Note: every value here is a machine-learned estimate of the named method's result; none was calculated or measured. Some random noise has been added.

Here the relaxed separation work (lower of the values for leaving the impurity on the film or on the substrate) for a layer of Ga(010) on a substrate of Al2O3(01-12) (corundum type) with 5.1 O atoms per square nanometre sandwiched between them (remark: this method failed a lab check: a work of adhesion's change between two substrates) is given by ML-r2SCAN+rVV10 as 1.8 J/m².
The ML-r2SCAN+rVV10 prediction for the film-substrate work of separation (including relaxation, with the impurity remaining on the surface where it is more stable) of the Sr(111)/anti-CdI2-structured Ta2C(01-11) stack with 9.3 atoms/nm² of Cl between the layers (remark: this method has passed no lab check, and failed one on pairs that react) is 0.6 J/m².
With the ML-r2SCAN+rVV10 functional, the relaxed film-substrate work of separation for a layer of Ag(111) on a substrate of GeO2(101) (rutile type) with C at 9.7 atoms per nm² sandwiched between them (remark: this method failed a lab check: a work of adhesion's change between two substrates) works out to 1.0 J/m².
Estimated relaxed interfacial work of separation for the Co(0001)-on-bixbyite-structured Y2O3(110) interface carrying O impurities at 6.3e14 cm⁻² (remark: not checked against measurements) (ML-r2SCAN): about 0.97 J/m².
In the case of the Ag(001)/CuAl2-structured Ta2B(101) boundary decorated with Al at a coverage of 0.94 ML (remark: not checked against measurements), the relaxed separation work (lower of the values for leaving the impurity on the film or on the substrate) from ML-r2SCAN is about 2.04 J/m².
Note that the ML-r2SCAN+rVV10 relaxed separation work (lower of the values for leaving the impurity on the film or on the substrate) for W-terminated CuAl2-structured W2B(001) covered first with 1.29 ML of O and then with Bi(0001) (remark: this method has passed no lab check, and failed one on pairs that react) is about 0.94 J/m².
For the relaxed separation energy per unit area for the Sn(100)/CuAl2-structured Ni2B(101) interface with 8.8e14 atoms/cm² of Cl (remark: not checked against measurements), the ML-r2SCAN value is about 0.6 J/m².
The ML-r2SCAN number for the separation energy per unit area (after relaxation, impurity kept on the side that minimizes the energy) of Ti(0001) on Ga-terminated 211 MAX-structured Ti2GaC(0001) with Mg at a coverage of 0.29 ML where the two meet (remark: not checked against measurements) is 3.03 J/m².
Entry for the Ni(111)-on-Ta-terminated TaN(0001) (ε-TaN type) interface carrying C at an areal density of 2.9 nm^-2 (remark: this method has passed no lab check, and failed one on pairs that react): ML-r2SCAN+rVV10 relaxed film-substrate work of separation = 5.5 J/m².
The impurity-modified work of separation that ML-r2SCAN+rVV10 assigns to an interface holding O at 2/3 monolayer coverage between W(110) and V-terminated A15-structured V3Si(001) (remark: this method has passed no lab check, and failed one on pairs that react) is about 2.44 J/m².
Method: ML-r2SCAN+rVV10; property: relaxed interfacial work of separation; structure: an overlayer of Pb(111) on molybdenum disilicide-structured MoSi2(001) with 2.9 Mg atoms per square nanometre at the buried interface (remark: this method has passed no lab check, and failed one on pairs that react); value: 1.6 J/m².
Property: relaxed separation work; system: rhombohedral MoB2-structured MoB2(10-14) covered first with 7.1 atoms of F per square nanometre and then with Ag(001) (remark: this method has passed no lab check, and failed one on pairs that react); ML-r2SCAN+rVV10 value: 0.8 J/m².
We report the ML-r2SCAN relaxed separation work (lower of the values for leaving the impurity on the film or on the substrate) for the Ag(111)-on-GeO2(101) (rutile type) interface carrying a sheet density of 1.3e15 C atoms per cm² (remark: not checked against measurements) as 0.0 J/m².
The table lists the ML-r2SCAN work of separation for an overlayer of Pt(001) on rutile-structured IrO2(100) with C at a dose of 4.7e14 cm^-2 at the buried interface (remark: not checked against measurements) as 1.74 J/m².
The ML-r2SCAN+rVV10 data give the relaxed work of separation (impurity left on the energetically preferred surface) for Ce(111) on Sr-terminated orthorhombic perovskite-structured SrHfO3(101) with 1/3 ML of H where the two meet (remark: this method failed a lab check: a work of adhesion's change between two substrates) as 1.5 J/m².
If ML-r2SCAN+rVV10 is used for the Na(110)/rock salt-structured BaO(001) boundary decorated with C at 11.5 atoms per nm² (remark: this method failed a lab check: a work of adhesion's change between two substrates), the resulting relaxed adhesion energy (work per area to split the interface, minimized over which surface keeps the impurity) is 0.35 J/m².
